Machine-learning estimates, not calculations

Pm-3m FeNi3 (111)/P6/mmm BaAg5 (0001) stack / surrogate r²SCAN+rVV10 / ideal work of separation 2.52 J/m^2
Fm-3m HfN (100)/Pm-3m VRh3 (100) stack / surrogate r²SCAN+rVV10 / ideal work of separation 3.67 J/m^2
F-43m InP(111)A on P-421m BaSe3(100) / surrogate r²SCAN+rVV10 / ideal work of separation 1.1 J/m^2
Pm-3m FeCo (110)/Pm-3m BaNbO3 (110) stack / surrogate r²SCAN+rVV10 / ideal work of separation 2.21 J/m^2
I4/m Ga2Te5 (101)/R-3c NaNO3 (10-14) stack / surrogate r²SCAN+rVV10 / ideal work of separation 0.21 J/m^2
P4/mmm TaRu (101)/R-3c LaCuO3 (10-14) stack / surrogate r²SCAN+rVV10 / ideal work of separation 5.34 J/m^2
Pm-3m Ti3InN (110)/R-3c AlF3 (01-12) stack / surrogate r²SCAN+rVV10 (remark: this method failed a lab check: work of separation) / ideal work of separation 1.19 J/m^2
Im-3m Nb (111)/Pmmn TaNi3 (010) stack / surrogate r²SCAN+rVV10 / ideal work of separation 5 J/m^2
Fd-3m MgCu2 (100)/Fm-3m HoS (100) stack / surrogate r²SCAN+rVV10 / ideal work of separation 1.5 J/m^2
P63/mmc Ru(10-10) on Pnnm FeAs2(010) / surrogate r²SCAN+rVV10 (remark: this method failed a lab check: work of separation) / ideal work of separation 3.22 J/m^2
Ga (010) in contact with LaPO4 (010) / surrogate r²SCAN+rVV10 (remark: this method failed a lab check: a work of adhesion's change between two substrates) / ideal work of separation 0.51 J/m^2
P6_3/mmc Ti2GaN (0001)/P4/mmm CoPt (101) stack / surrogate r²SCAN+rVV10 / ideal work of separation 5.39 J/m^2
Pm-3m Ni3Si (111)/I4/mmm Cs2HgO2 (101) stack / surrogate r²SCAN+rVV10 (remark: this method failed a lab check: work of separation) / ideal work of separation 0.44 J/m^2
Rh (111) in contact with Si-terminated V3Si (111) / surrogate r²SCAN+rVV10 (remark: this method has passed no lab check, and failed one on pairs that react) / ideal work of separation 5.05 J/m^2
P2_1/m Ta2Se3 (10-1)/P-3m1 Li2CeP2 (0001) stack / surrogate r²SCAN+rVV10 (remark: this method failed a lab check: work of separation) / ideal work of separation 0.41 J/m^2
Fm-3m PbF2(111) on C2/m As2Te3(001) / surrogate r²SCAN+rVV10 / ideal work of separation 0.28 J/m^2
Fm-3m ZrB12 (100)/Pca2_1 ZrO2 (100) stack / surrogate r²SCAN+rVV10 (remark: this method failed a lab check: work of separation) / ideal work of separation 2.37 J/m^2
P2/c ScTaO4 (010)/I222 Ag2BaSnS4 (001) stack / surrogate r²SCAN+rVV10 / ideal work of separation 0.6 J/m^2
Pm-3m ScPt3 (100)/Fm-3m Ni (111) stack / surrogate r²SCAN+rVV10 / ideal work of separation 4.07 J/m^2
Fm-3m TaN(100) on P42/mnm NiF2(100) / surrogate r²SCAN+rVV10 (remark: this method failed a lab check: work of separation) / ideal work of separation 1.4 J/m^2
Ir (001) in contact with Ta-terminated tungsten carbide-structured TaN (10−11) / surrogate r²SCAN+rVV10 (remark: this method has passed no lab check, and failed one on pairs that react) / ideal work of separation 5.92 J/m^2
Pbcn Mo2C (010)/Cmc2_1 Si2N2O (110) stack / surrogate r²SCAN+rVV10 (remark: this method failed a lab check: work of separation) / ideal work of separation 2.92 J/m^2
Im-3m Cs (110)/Cmcm SrSn (010) stack / surrogate r²SCAN+rVV10 / ideal work of separation 0.27 J/m^2
Hf (0001) in contact with Si-terminated Ti3SiC2 (0001) / surrogate r²SCAN+rVV10 (remark: this method has passed no lab check, and failed one on pairs that react) / ideal work of separation 4.42 J/m^2
Pm-3m ScPt (111)/Pnma Bi2S3 (100) stack / surrogate r²SCAN+rVV10 (remark: this method failed a lab check: work of separation) / ideal work of separation 1.98 J/m^2
P4/mmm CuAu (110)/I4/mmm Gd2BiO2 (001) stack / surrogate r²SCAN+rVV10 / ideal work of separation 2.57 J/m^2
Fm-3m MgO (100)/I-4 ZnIn2Se4 (100) stack / surrogate r²SCAN+rVV10 / ideal work of separation 0.19 J/m^2
P-62m Pd2Si (0001)/P-3m1 SiTe2 (0001) stack / surrogate r²SCAN+rVV10 / ideal work of separation 1.47 J/m^2
C2/m NbSb2 (10-1)/Im-3m Ta (110) stack / surrogate r²SCAN+rVV10 / ideal work of separation 2.57 J/m^2
R-3m Pt3Te4 (0001)/P6_3/mmc Re (10-11) stack / surrogate r²SCAN+rVV10 / ideal work of separation 2.26 J/m^2
P63/mmc Sr(10-11) on P63/mmc ZrNi3(10-11) / surrogate r²SCAN+rVV10 / ideal work of separation 2.43 J/m^2
P4/nmm ZrSiS (001)/I4/m Ti5Se4 (110) stack / surrogate r²SCAN+rVV10 / ideal work of separation 0.79 J/m^2